Surrogate-model predictions

Calculations on a C_Zn substitution paired with Cu at a Zn site in wurtzite ZnO (space group P63mc) with ML-predicted HSE06 yield a binding energy with pair and constituents neutral of 0.8 eV. With ML-estimated HSE06, we obtain for the B_Si-Mn_i pair in β-Si3N4 a complex binding energy for total charge -2 of -0.08 eV. With ML-estimated HSE06, we obtain for In on Ga's site next to interstitial N in β-Ga2O3 a complex binding energy for total charge +2 of -0.34 eV. With ML-HSE06, we obtain for the B_C-S_C pair in 3C-SiC (space group F-43m) an equilibrium binding energy at the valence band's top of 0.11 eV. With estimated HSE06, we obtain for F at an interstitial site next to Ti on the Hf sublattice in Hf0.5Zr0.5O2 in hafnia's polar orthorhombic form, with Hf and Zr in alternate (001) planes a neutral complex dissociation energy of 0.23 eV. With ML-HSE06, we obtain for the F interstitial paired with the K_Ga substitutional defect at nearest-neighbour distance in wurtzite GaN a binding energy (positive if they attract) (between neutral defects) of 1.7 eV. Calculations on the P_Mo-Na_i pair in 2H-MoS2 with surrogate HSE06 yield an equilibrium binding energy at mid-gap of 0.68 eV. With surrogate HSE06, we obtain for W on the La site beside substitutional Hf on the La sublattice in hexagonal La2O3 (space group P-3m1) a fixed-charge binding energy for Hf_La(+1) + W_La(-1) → Hf_La–W_La(0) of 0.46 eV. Calculations on In replacing a Si atom paired with a Cl atom at an interstitial site in silicon with ML-estimated HSE06 yield a binding energy (positive if they attract) (In_Si(-1) + Cl_i(+1) → In_Si–Cl_i(0)) of 0.73 eV. With surrogate HSE06, we obtain for a vacancy of Sb next to interstitial Cu in zinc-blende GaSb a neutral complex dissociation energy of 1.53 eV. Calculations on the first-neighbour pair formed by Lu on the Si sublattice and a vacancy left by a missing O atom in α-quartz SiO2 with surrogate HSE06 yield a binding energy with pair and constituents neutral of 2.98 eV. Calculations on the nearest-neighbour pair of C on the Hf sublattice and In on the Hf sublattice in hafnon, HfSiO4 with ML-HSE06 yield a binding energy evaluated at mid-gap of 0.23 eV. With surrogate HSE06, we obtain for Zn in place of one Zr atom beside F in place of one O atom in zircon, ZrSiO4 a defect-pair binding energy for F_O(-1) + Zn_Zr(-2) → F_O–Zn_Zr(-3) of -0.15 eV. With ML-HSE06, we obtain for an O atom occupying a N site beside a Mn_Al substitution in wurtzite AlN a binding energy (attraction positive) for Mn_Al(-1) + O_N(-1) → Mn_Al–O_N(-2) of 0.43 eV. With ML-HSE06, we obtain for a single Al atom replacing Ti and a single Ta atom replacing Ti side by side in anatase TiO2 a neutral-state association energy of 3.02 eV. Calculations on W on Ge's site next to a vacancy of O in quartz-type GeO2 with ML-predicted HSE06 yield a binding energy (positive if they attract) (Fermi level at the conduction band's bottom) of 0.63 eV.